Output of a DFT surrogate for materials that may not exist (not calculations)

compound & symmetry & case & method & result \\
\hline
BaZnO$_2$ & #62 & - & ML-DFT-r2SCAN & mean lattice thermal conductivity with one isotope of each element at 300 K by the Boltzmann equation in r2SCAN 4 W/(m K) \\
CdSiAsP & #24 & - & ML-DFT-r2SCAN & mean lattice thermal conductivity with one isotope of each element at 300 K by the Boltzmann equation in r2SCAN 9 W/(m K) \\
Ni$_3$SiO$_5$ & #12 & at T = 300 K & ML-DFT-r2SCAN & isotopically pure lattice thermal conductivity 12 W/(m K) \\
TmPO$_4$ & #62 & at T = 300 K & ML-DFT-r2SCAN & isotopically pure lattice thermal conductivity 6 W/(m K) \\
K$_3$SbSe$_4$ & #161 & - & ML-DFT-r2SCAN & mean lattice thermal conductivity with one isotope of each element at 300 K by the Boltzmann equation in r2SCAN 0.30 W/(m K) \\
AlGa3Co4O12 & Cm & at 300 K & ML-r²SCAN+U & isotopically pure lattice thermal conductivity 37 W/(m K) \\
Ti$_3$MoN$_6$ & #36 & - & ML-DFT-r2SCAN & mean lattice thermal conductivity with one isotope of each element at 300 K by the Boltzmann equation in r2SCAN 5 W/(m K) \\
Rb2MgO2 & P21/c & at 300 K & ML-DFT-r2SCAN & isotopically pure lattice thermal conductivity 1.3 W/(m K) \\
InSnSbO$_6$ & #102 & temperature: 300 & ML-DFT-r2SCAN & mean lattice thermal conductivity with one isotope of each element at 300 K by the Boltzmann equation in r2SCAN 26 W/(m K) \\
Ni6Mo2Sb2O17 & R32 & at 300 K & ML-r²SCAN+U & isotopically pure lattice thermal conductivity 5 W/(m K) \\
ZnNiNp$_2$O$_7$ & #51 & at T = 300 K & ML-r²SCAN+U & isotopically pure lattice thermal conductivity 4 W/(m K) \\
Ag$_2$CuPS$_4$ & #15 & - & ML-r²SCAN+rVV10 & mean lattice thermal conductivity with one isotope of each element at 300 K by the Boltzmann equation in r2SCAN 0.5 W/(m K) \\
Al$_4$In$_3$GaAs$_7$N & #2 & - & ML-r²SCAN+rVV10 & mean lattice thermal conductivity with one isotope of each element at 300 K by the Boltzmann equation in r2SCAN 12 W/(m K) \\
AsAlGeTe$_4$ & #82 & temperature: 300 & ML-r²SCAN+rVV10 & mean lattice thermal conductivity with one isotope of each element at 300 K by the Boltzmann equation in r2SCAN 2.4 W/(m K) \\
K$_2$Cd$_3$Si$_5$Ag$_8$Te$_{18}$ & #19 & temperature: 300 & ML-r²SCAN+rVV10 & mean lattice thermal conductivity with one isotope of each element at 300 K by the Boltzmann equation in r2SCAN 0.26 W/(m K) \\
C$_4$H$_4$ON$_2$S & #2 & at T = 300 K & ML-DFT-r2SCAN & isotopically pure lattice thermal conductivity 1.8 W/(m K) \\